Machine-learning estimates, not calculations

Compound, Space group, Case, Theory, Binding energy for (Be_Hf-F_O)^{-} formed from Be_Hf^{2-} + F_O^{+} (energy released on pairing) [eV]
monoclinic HfO2, P21/c, Be on Hf's site next to F on O's site, ML-estimated HSE06, 1.17